Estimated by a model fitted to DFT

- 4H-SiC, Ti$_\text{Si}$-C$_\text{i}$: ML-predicted DFT-HSE06 binding energy (positive if they attract) (Fermi level at mid-gap) 1.17 eV
- β-Ga$_2$O$_3$ (C2/m), As$_\text{O}$-Be$_\text{Ga}$: estimated DFT-HSE06 binding energy (positive if they attract) (As_O(+4) + Be_Ga(0) → As_O–Be_Ga(+4)) 3.55 eV
- baddeleyite-type HfO$_2$, P$_\text{Hf}$-W$_\text{Hf}$: ML-estimated DFT-HSE06 binding energy (positive if they attract) (between neutral defects) 0.4 eV
- GaN, Ta$_\text{Ga}$-V$_\text{N}$: ML-estimated DFT-HSE06 binding energy (positive if they attract) (Fermi level at the conduction band's bottom) 2.19 eV